Learned estimates of DFT results for possibly hypothetical materials:

We ran ML-r²SCAN on amorphous S18Ge30In5Sb47 (remark: a learned potential made the glass) and found that its static relative permittivity is 34.0.
When a-Na₀.₈₃Si₀.₀₉Ga₀.₀₈O₀.₇₁₅ is calculated with ML-r²SCAN (remark: a learned potential made the glass), the static relative permittivity is 8.3.
When a-Si₀.₅Al₀.₄₂Ca₀.₀₈O₁.₇₁ is calculated with ML-r²SCAN (remark: a learned potential made the glass), the static relative permittivity is 5.95.
We ran ML-r²SCAN on a-Si₀.₇₅Al₀.₁₈B₀.₀₇O₁.₈₇₅ (remark: a learned potential made the glass) and found that its static relative permittivity is 4.16.
When a-Si₀.₆₉Pb₀.₃₁O₁.₆₉ is calculated with ML-r²SCAN (remark: a learned potential made the glass), the static relative permittivity is 8.0.
When amorphous Ta71Hf19Ti10 oxide is calculated with ML-r²SCAN (remark: a learned potential made the glass), the static relative permittivity is 19.1.
When amorphous Mg62Ti38 oxide is calculated with ML-r²SCAN (remark: a learned potential made the glass), the static relative permittivity is 16.7.
When a-Hf₀.₈₅Lu₀.₁₅O₁.₉₂₅ is calculated with ML-r²SCAN (remark: a learned potential made the glass), the static relative permittivity is 18.5.
When a-Te₀.₃₆Pb₀.₃₃Ge₀.₃₁O₁.₆₇ is calculated with ML-r²SCAN (remark: a learned potential made the glass), the static relative permittivity is 16.6.
We ran ML-r²SCAN on amorphous Ta95Sc5 oxide (remark: a learned potential made the glass) and found that its static relative permittivity is 19.0.
When a-Mg₀.₈₇Hf₀.₁₃O₁.₁₃ is calculated with ML-r²SCAN (remark: a learned potential made the glass), the static relative permittivity is 11.8.
When a-Y₀.₅₂Ge₀.₂₈W₀.₂O₁.₉₄ is calculated with ML-r²SCAN (remark: a learned potential made the glass), the static relative permittivity is 14.1.